Approximate values: calculated results with some random noise added.

Using approximate PBE0, we find that the binding energy (positive if they attract) (Hf_Si(0) + N_O(+1) → Hf_Si–N_O(+1)) for the complex formed by nitrogen replacing oxygen and hafnium replacing silicon in α-quartz SiO2 is 0.49 eV.
For the complex formed by beryllium replacing gallium and an arsenic antisite on the gallium site in GaAs, we find the approximate hybrid DFT (HSE06) binding energy (positive if they attract) (Fermi level at the valence band's top) to be about 0.19 eV.
Applied to Hf on Si's site next to interstitial O in beta-Si3N4 (P63/m) (remark: some electrons of Hf_Si(-2) may be the host's own; the host may rearrange around O_i(-2)), approximate hybrid DFT (HSE06) gives the binding energy (positive if they attract) (Fermi level at the conduction band's bottom) as about -0.7 eV.
Evaluating the binding energy (positive if they attract) (La_Hf(-1) + W_Hf(-1) → La_Hf–W_Hf(-2)) for the complex formed by tungsten replacing hafnium and lanthanum replacing hafnium in ordered Hf0.5Zr0.5O2 (Pc, no. 7, modeled as an ordered alloy) with approximate PBE0 gives about 0.1 eV.
Method: approximate hybrid DFT (HSE06); property: binding energy (positive if they attract) (Fermi level at the conduction band's bottom); structure: the complex formed by scandium replacing aluminum and lithium replacing aluminum in AlN; value: about 0.55 eV.
We consider a silicon–oxygen divacancy in ZrSiO4 (I41/amd, no. 141) (remark: v_O–v_Si(+2) can rearrange into a lower defect; the host may rearrange around v_O–v_Si(+2); v_O–v_Si can rearrange into a lower defect; v_Si(0) can rearrange into a lower defect; the host may rearrange around v_Si(0); v_Si can rearrange into a lower defect), for which the approximate DFT (r2SCAN) binding energy (positive if they attract) (v_O(+2) + v_Si(0) → v_O–v_Si(+2)) is about 2.91 eV.
For reference, the approximate DFT (r2SCAN) binding energy (positive if they attract) (C_S(-1) + O_S(0) → C_S–O_S(-1)) for the complex formed by oxygen replacing sulfur and carbon replacing sulfur in molybdenite (MoS2) (P63/mmc, no. 194) (remark: C_S–O_S(-1) has its parts in two layers) is about -0.35 eV.
The approximate DFT (r2SCAN) data give the binding energy (positive if they attract) (Mg_B(-1) + Si_B(+1) → Mg_B–Si_B(0)) for the complex formed by silicon replacing boron and magnesium replacing boron in h-BN as about 1.4 eV.
For the binding energy (positive if they attract) (C_N(0) + Sc_Al(0) → C_N–Sc_Al(0)) of the complex formed by scandium replacing aluminum and carbon replacing nitrogen in AlN, approximate DFT (r2SCAN) yields about 0.66 eV.
In approximate PBE0, the binding energy (positive if they attract) (Ca_Y(-1) + N_O(0) → Ca_Y–N_O(-1)) associated with the complex formed by nitrogen replacing oxygen and calcium replacing yttrium in cubic Y2O3 (Ia-3, no. 206) is 0.20 eV.
The binding energy (positive if they attract) (In_Zn(+1) + H_i(+1) → In_Zn–H_i(+2)) obtained with approximate DFT (r2SCAN) for the complex formed by interstitial hydrogen and indium replacing zinc in ZnSe is about -0.30 eV.
